Machine-learning estimates, not calculations

crystal & system & theory & result \\
\hline
fluorite CaF$_{2}$ & Y-vacancy pair ($\mathrm{Y_{Ca}}$–$\mathrm{V_{F}}$) & surrogate HSE06 & binding energy of the complex (Fermi level in the middle of the gap, energy cost of separating the pair) -0.63 eV \\
bixbyite O$_{3}$Sc$_{2}$ & Ba hopping between interstitial positions, charge state +2 & ML-estimated r2SCAN & migration barrier 2.02 eV \\